tetragonal InGaAs2(112) [zincblende (110)] on a cubic La2Zr2O7(110) substrate | ML-r2SCAN+rVV10 with HSE06 band edges | valence offset (film less substrate): 3.08 eV